Estimated by a model fitted to DFT

Fd-3m Si(111) on P3m1 CuScS2(11-20)
functional: surrogate r2SCAN+rVV10
work of separation: 1.5 J/m²

P42/n Zr3Ge(100) on F-43m AlP(100)
functional: surrogate r2SCAN+rVV10
remark: this method failed a lab check: work of separation
work of separation: 3.4 J/m²

chromium antimonide (101̄0) deposited on ZrRu (111)
functional: surrogate r2SCAN+rVV10
work of separation: 3.1 J/m²

tantalum carbide (100) deposited on calcium sulfide (100)
functional: surrogate r2SCAN+rVV10
remark: this method failed a lab check: work of separation
work of separation: 0.6 J/m²